Rough figures, taken from calculations and perturbed at random.

Entry for In0.5Ga0.5P on GaAs(001) with Cu incorporated interstitially at the interface (1.56·10¹⁴ at./cm²): approximate hybrid DFT (HSE06) interstitial energy in the GaAs interior with respect to the main interface site = about 0.1 eV.
The approximate hybrid DFT (HSE06) value of the energy difference ΔE (Ga site in the bulk-like region of In0.5Ga0.5As minus main interfacial site) for substitutional Zn on the Al, Ga or In site at the In0.5Al0.5As/In0.5Ga0.5As(001) heterointerface (1.44·10¹⁴ at./cm²) is -0.06 eV.
The approximate r²SCAN (Ansatz) result for the segregation energy per defect of the Co Σ5(310) GB with S and B interstitials at sites 1 and 3, respectively is -1.69 eV.
The approximate hybrid DFT (HSE06) prediction for the E(solute in Si) − E(solute in Si0.75Ge0.25) of N in place of Ge or Si at the interface of Si on Si0.75Ge0.25(001) (1.66×10¹⁴ per cm²) (remark: another sort of site lies lower; the alloy is an ordered stand-in; a nearly equal site gives another shift) is about 0.07 eV.
According to approximate HSE06 with spin–orbit coupling, the conduction band offset ΔE_c (positive if lower in Cd0.75Mg0.25S0.5Se0.5) for the Cd0.75Mg0.25S0.5Se0.5/Hg0.25Zn0.1875Mg0.5625S heterojunction on a (001) InP substrate equals 0.57 eV.
Approximate r²SCAN with HSE06 band edges puts the p-type SBH for the Cr/InP(110) interface (remark: this method failed a lab check: a barrier's change between two contacts on one III–V crystal; this method failed a lab check: a barrier's change between two nitrides or other such compounds on Si or Ge) at about 1.10 eV.
The approximate hybrid DFT (HSE06) value of the metastable (-1/-2) charge transition level below the CBM for a defect pair of an Y atom occupying a La lattice site and a vacancy on the La sublattice (YLa–VLa) in hexagonal La2O3 (remark: the host may rearrange around Y_La–v_La(-1)) is 2.74 eV.
The approximate r²SCAN+rVV10 with HSE06 band edges value of the valence band offset ΔE_v (positive if lower in WSTe) for a WSTe/phosphorene van der Waals heterostructure (remark: this method failed a lab check: barrier for holes) is -0.45 eV.
Entry for a defect pair of a Hf atom occupying a La lattice site and a Si atom occupying a La lattice site (HfLa–SiLa) in A-type La2O3 (remark: the host may rearrange around Hf_La–Si_La(+4)): approximate DFT (r2SCAN) (+4/+2) charge transition level above the VBM = -0.5 eV.
Our approximate r²SCAN with HSE06 band edges estimate of the p-type SBH for the YB2/AlGaN2(0001) interface (remark: this method failed its lab check) is 3.5 eV.
Applied to a defect pair of a Si atom occupying a Ge lattice site and a vacancy on the O sublattice (SiGe–VO) in tetragonal GeO2, approximate DFT (r2SCAN) gives the (+2/0) charge transition level above the VBM as 2.22 eV.
Here the work of separation (WoS) for P63/mmc Mg(0001) on P4/nmm AgLaOS(001) (remark: this method failed a lab check: work of separation) is given by approximate r²SCAN+rVV10 as about 1.44 J m-2.
The metastable (+1/0) charge transition level below the CBM for a defect pair of a Si atom occupying a La lattice site and a Zr atom occupying a La lattice site (SiLa–ZrLa) in hexagonal La2O3 (remark: the host may rearrange around Si_La–Zr_La(0)), according to approximate hybrid DFT (HSE06), is 0.6 eV.
At the approximate DFT (r2SCAN) level, the binding energy E_b (energy cost of separating the pair) for (B_Be-H_i)[+2] formed from B_Be[+1] + H_i[+1] for a defect pair of a B atom occupying a Be lattice site and H at an interstitial site (B_Be–H_i) in alpha-BeO is -0.7 eV.
For Ta on Sn's site next to Zn on Sn's site in rutile SnO2 (P42/mnm), we find the approximate hybrid DFT (HSE06) binding energy E_b (energy cost of separating the pair) for neutral defects to be about 2.6 eV.
We report the approximate hybrid DFT (HSE06) metastable (-1/-2) charge transition level below the CBM for a defect pair of H at an interstitial site and H at an interstitial site (H_i–H_i) in w-AlN as 2.46 eV.
We consider C in place of Ge or Si at the interface of Si0.75Ge0.25 on Si(110) (1.19×10¹⁴ per cm²) (remark: the alloy is an ordered stand-in), for which the approximate hybrid DFT (HSE06) partition energy ΔE_part (Si0.75Ge0.25 − Si) is about 0.03 eV.
